# Values estimated by a neural network for real and hypothetical materials (not first-principles results)

BaSbO2Cl in Cmcm, interstitial H, in the growth that favours it most by ML-r2SCAN with HSE06 band edges (remark: further charges may be stable) -> ΔEf(q = 0) with the Fermi energy at the VBM 2.53 eV
CaZnTe2 in Pmn21, Li dopant on a Zn site (Li_Zn), under the most favorable growth conditions for the defect by ML-r2SCAN+rVV10 with HSE06 band edges (remark: further charges may be stable) -> ΔEf(q = 0) with the Fermi energy at the VBM 0.69 eV
Ga2CuAsTe2 in I-4m2, Sb dopant on a Te site (Sb_Te), under the most favorable growth conditions for the defect by ML-r2SCAN+rVV10 with HSE06 band edges (remark: further charges may be stable) -> ΔEf(q = 0) with the Fermi energy at the VBM 0.82 eV
Cu2B2OS3 in C2, Mg dopant on a Cu site (Mg_Cu), under the most favorable growth conditions for the defect by ML-r2SCAN with HSE06 band edges (remark: further charges may be stable) -> ΔEf(q = 0) with the Fermi energy at the VBM 3.43 eV